Surrogate-model predictions

At the ML-predicted HSE06 level, an extra, interstitial H atom beside Pd on the Si site in 4H-SiC (remark: shallow levels aren't counted) shows a position of the +1/0 level above the VBM of 0.43 eV.
According to ML-predicted HSE06, the first-neighbour pair formed by S at a site normally held by O and a single N atom replacing O in c-In2O3 has a pair binding energy for a Fermi level at the conduction band's bottom of 0.15 eV.
At the estimated HSE06 level, the 1NN complex of In at a site normally held by Zn with one K atom in an interstitial position in zinc-blende ZnSe shows a binding energy (positive if they attract) (between neutral defects) of -0.2 eV.
According to surrogate HSE06, the Ag_Hf-V_Hf pair in HfO2 (Pca21) has a binding energy of the complex formed via Ag_Hf(-2) + v_Hf(-4) → Ag_Hf–v_Hf(-6) of -0.5 eV.
At the surrogate HSE06 level, N occupying one O site in the first coordination shell of the Te_O substitutional defect in rock-salt MgO (remark: shallow levels aren't counted) shows a transition level above valence band (+4/+3) of 0.18 eV.
At the surrogate HSE06 level, Mg at a Si site beside Cu replacing a Si atom in alpha-quartz SiO2 (P3221) shows a binding energy associated with Cu_Si(0) + Mg_Si(0) → Cu_Si–Mg_Si(0) of 2.82 eV.
At the ML-estimated HSE06 level, Zr on In's site next to interstitial N in InGaZnO4 (P2/m) (an ordered alloy) (remark: shallow levels aren't counted) shows a CBM-referenced depth of ε(+2/+1) of 1.72 eV.
According to ML-HSE06, a vacancy of N next to a vacancy of N in wurtzite GaN (remark: shallow levels aren't counted) has a location of ε(+4/+2) above the valence band edge of 0.1 eV.
According to ML-r2SCAN, Ru_i^+2 in θ-Al2O3 has a migration barrier of 1.25 eV.
According to ML-HSE06, the 1NN complex of Sr occupying one Sn site with one Lu atom in place of a host Sn atom in rutile SnO2 (P42/mnm) has a binding energy (positive if they attract) (Lu_Sn(0) + Sr_Sn(+1) → Lu_Sn–Sr_Sn(+1)) of 1.28 eV.
At the estimated r2SCAN level, interstitial Pt diffusion in CaF2 (Fm-3m) (fluorite-type, charge +2) shows a kinetic barrier to long-range diffusion of 2.09 eV.
According to ML-HSE06, W_i, q = 0 in ZrO2 (P21/c) (monoclinic) has a migration barrier of 2.77 eV.